These calculated values have been blurred a little, so none is exact

[approximate HSE06] alpha-quartz GeO2 in P3121, nearest-neighbour pair of substitutional Al on the Ge site and Al occupying one Ge site (remark: the host may rearrange around Al_Ge–Al_Ge(+1); a lower state of Al_Ge–Al_Ge(+1) may be missing): +1/-1 level, VBM-referenced = 1.61 eV
[approximate HSE06] wurtzite AlN in P63mc, Sc occupying one Al site as a nearest neighbour of the Y-on-Al substitution: position of the +1/0 level above the VBM = 0.33 eV
[approximate HSE06] rutile SnO2, vacancy left by a missing Sn atom as a nearest neighbour of substitutional F on the O site (remark: the host may rearrange around F_O–v_Sn(+1); the host may rearrange around F_O–v_Sn(0); F_O–v_Sn can rearrange into a lower defect): transition level above valence band (+1/0) = 1.53 eV
[approximate HSE06] h-BN in P63/mmc, Si on the B site next to a V_B vacancy: -1/-2 level relative to the VBM = 4.2 eV